Pa-3 MgSe2(100) on P21/c As2Se3(010) by ML-r2SCAN+rVV10 with HSE06 band edges → valence offset (film less substrate) -0.1 eV
(100) cubic ZrIn31Sb32 surface (P-43m) by ML-r2SCAN+rVV10 → surface energy 0.7 J/m2